Estimates, from a fitted model

Columns: ML-estimated energy gap [electron-volts]; ML-estimated thermal conductivity κ [W/(cm K)]; ML-estimated formation enthalpy [eV/atom]
NaMnIn5S9 1.92 0.0174 -0.86
Ba2.94Sr0.06Zr2S7 1.34 0.0087 -2.13
Rb2NaNdCl6 6.31 0.0081 -2.43
cubic BaGd2S4 (I-43d) 2.88 0.0132 -2.40
Al1.9Bi0.1O3 6.14 0.098 -3.31
CsP0.1I0.9O2F2 4.25 0.00475 -1.68
Sn0.9La0.1O2 4.00 0.180 -2.13
SrTi0.55Zr0.45O3 3.38 0.050 -3.55
PPtS 1.22 0.085 -0.59
In0.7Ga0.3N 1.39 0.314 -0.26
tetragonal Cs2HgSnTe4 (I-42m) 1.07 0.00415 -0.67
CeKS4 2.06 0.0161 -1.54
Li2SeS3 2.21 0.0165 -0.76
NaLaGeS4 3.28 0.0128 -1.46
HgCd0.06Zn0.94Se2 0.85 0.0096 -0.52
K3Al3Sn7S20 2.63 0.0104 -0.90
SrCl1.9K0.1 7.32 0.0145 -2.84
ZnFeAlTe4 1.21 0.0223 -0.43
KNaP2Se6 2.20 0.0093 -0.60
GeTe0.98S0.02 0.66 0.0164 -0.22
RbCuS2 1.57 0.0121 -0.71
cubic SrCu3Zr4O12 (Im-3) 2.04 0.0330 -2.85
NiAl2S4 1.55 0.0449 -1.13
AgScS1.4O0.6 2.21 0.0124 -1.77